Estimated by a model fitted to DFT

When Cmcm TaB(010) on R-3m AgInO2(11-20) is calculated with estimated r²SCAN+rVV10 (remark: this method failed a lab check: work of separation), the W<sub>sep</sub> is 3.6 J/m2.
When Ti(0001)/Sn-terminated Ti<sub>2</sub>SnC(0001) is calculated with estimated r²SCAN+rVV10 (remark: this method has passed no lab check, and failed one on pairs that react), the W<sub>sep</sub> is 3.6 J/m2.
When CuZn(110)/BaSO<sub>4</sub>(100) is calculated with estimated r²SCAN+rVV10 (remark: this method failed a lab check: a work of adhesion's change between two substrates), the W<sub>sep</sub> is 0.51 J/m2.
We ran estimated r²SCAN+rVV10 on Ti(10-10)/TaAs(103) and found that its W<sub>sep</sub> is 3.66 J/m2.